Q: What does ML-r²SCAN give for Bi14RuO24 (space group I-4)?
A: The net magnetization is 0.00 Bohr magnetons per atom.

Q: What does ML-r²SCAN give for CsKTlAgF6 (space group P-1)?
A: The net magnetization is 0.00 Bohr magnetons per atom.

Q: What does ML-r²SCAN give for CaMgAl2O5 (space group P21/m)?
A: The net magnetization is 0.00 Bohr magnetons per atom.

Q: What does ML-r²SCAN give for ScPb6As7 (space group Imma)?
A: The net magnetization is 0.00 Bohr magnetons per atom.